Read every value below as a machine-learned estimate of what the stated method would give, not as a calculation or measurement. Some random noise has been added.

Q: What is the ML-predicted HSE06 defect-defect binding energy for Ti occupying one Si site as a nearest neighbour of the Zr interstitial in Si (Fd-3m) (remark: all defects neutral)? A: 1.4 eV.
We report the ML-predicted r2SCAN segregation energy per atom (most stable interface position minus a position inside the semiconductor) for an interstitial C atom at the interface that Ge(001) forms with amorphous Al2Si2O7 (remark: an idealized interface; a learned potential made the glass) as about -2.73 eV.
At the ML-predicted HSE06 level, the pair binding energy (neutral charge states, negative if unbound) for the nearest-neighbour configuration of the Cu interstitial and the Li interstitial in Si (Fd-3m) is 1.1 eV.
For ZnS (F-43m) with one Te atom in place of a host S atom sitting right next to one Cl atom in place of a host S atom, the ML-predicted HSE06 pair stabilization energy (energy saved by combining two neutral defects into a neutral complex) is 0.6 eV.
Within ML-predicted HSE06, the binding energy (drop in energy from two distant neutral defects to one neutral pair) for a defect pair in rutile GeO2 with an interstitial O atom next to Fe occupying one Ge site comes to about 1.0 eV.
Within ML-predicted r2SCAN+rVV10, the relaxed adhesion energy (work per area to split the interface, minimized over which surface keeps the impurity) for the Ta(110)/HfC(001) (rock salt structure) interface with 0.43 ML of F (remark: this method has passed no lab check, and failed one on pairs that react) comes to 1.33 J/m².
For B occupying one Si site at the interface of Si(111) with an overlayer of Cd (remark: an idealized interface), the ML-predicted r2SCAN segregation energy per dopant atom is -0.2 eV.
The ML-predicted HSE06 stepwise interstitial binding energy for the defect in Ge (Fd-3m) made by adding one Pt atom in an interstitial position to the dopant-decorated vacancy Mg4V (remark: all defects neutral) is 3.09 eV.
With exchange and correlation described by ML-predicted r2SCAN+rVV10, the work of separation for HfN(001) (rock salt structure) coated with NiAl(110), with 0.19 ML of F at the boundary (remark: this method has passed no lab check, and failed one on pairs that react) is 1.1 J/m².
Using ML-predicted r2SCAN+rVV10, we find that the relaxed adhesion energy (work per area to split the interface, minimized over which surface keeps the impurity) for a layer of Bi(0001) on a substrate of HfSi2(111) (C49 structure) with H at an areal density of 10.5 nm^-2 sandwiched between them (remark: this method has passed no lab check, and failed one on pairs that react) is about 0.67 J/m2.
Applied to LaScO3(100) (orthorhombic perovskite structure) coated with Cr(110), with 12.0 atoms of H per square nanometre at the boundary (remark: this method failed a lab check: a work of adhesion's change between two substrates), ML-predicted r2SCAN+rVV10 gives the relaxed separation work (lower of the values for leaving the impurity on the film or on the substrate) as about 1.26 J/m².
Based on ML-predicted HSE06, the defect-pair binding energy for the C-on-O substitution in the first coordination shell of the Cl-on-O substitution in Ga2O3 (remark: all defects neutral) is estimated at 1.8 eV.
This section concerns the Na-on-Si substitution directly beside one Li atom in an interstitial position in β-Si3N4, whose binding energy (neutral pair relative to its separate neutral parts, positive if bound) in ML-predicted HSE06 is 5.3 eV.
Based on ML-predicted r2SCAN+rVV10, the relaxed film-substrate work of separation for In(101) on ScB2(10-11) (aluminium diboride structure) with a sheet density of 9.6e14 H atoms per cm² trapped beneath the film (remark: this method has passed no lab check, and failed one on pairs that react) is estimated at 0.5 J/m2.
Modelling Ga on the Si sublattice where NbGe2 meets Si(110) (remark: an idealized interface) with ML-predicted r2SCAN, one finds that the segregation energy (final minus initial energy as the dopant leaves the semiconductor interior for the best interface site) is about -1.1 eV.
Modelling the InP3V complex in germanium (remark: all defects neutral) with ML-predicted HSE06, one finds that the total vacancy-dopant binding energy is 5.0 eV.
